# Approximate values from a learned model for real and hypothetical materials (not calculations)

Calculations on B and Co on each other's sites in Co2B7 (space group Pbam) (charge: 0) with ML-DFT (r2SCAN) yield an energy cost of swapping two nearby atoms of 3.0 eV.